Calculated results with some random noise added

4H-SiC in P63mc, F on C's site next to Ge on Si's site / approximate HSE06 / binding energy (positive if they attract) (Fermi level at the valence band's top) 0.02 eV
h-boron nitride in P6₃/mmc, No. 194, N_B-Hᵢ associate / approximate HSE06 / transition level above valence band (+1/0) 2.75 eV
alpha-Al2O3 in R-3c, Ga on Al's site / approximate HSE06 (remark: some electrons of Ga_Al(-2) may be the host's own) / transition level above valence band (0/-2) 7.59 eV
monoclinic hafnium dioxide in P2₁/c, No. 14, Lu_Hf-S_O associate / approximate HSE06 (remark: Lu_Hf–S_O(+7) may not be converged; S_O(+8) may not be converged; a level of Lu_Hf–S_O may be missing) / binding energy (positive if they attract) (Lu_Hf(-1) + S_O(+8) → Lu_Hf–S_O(+7)) 1.98 eV
trigonal germanium oxide (GeO₂) in P3₁21, No. 152, Zr diffusing interstitially, α-quartz, charge state +4 / approximate r2SCAN / migration barrier (along [0 0 1]) 0.37 eV
cubic scandium(III) oxide in Ia-3, No. 206, Mg_Sc-N_O associate / approximate HSE06 / binding energy (positive if they attract) (Mg_Sc(-1) + N_O(0) → Mg_Sc–N_O(-1)) 0.13 eV
sinoite (disilicon dinitride oxide), N_O-N_O associate / approximate HSE06 / transition level above valence band (+1/0) 1.73 eV
gallium(III) nitride (GaN), Mg_Ga-Mg_Ga associate / approximate HSE06 / binding energy (positive if they attract) (Fermi level at the conduction band's bottom) -0.69 eV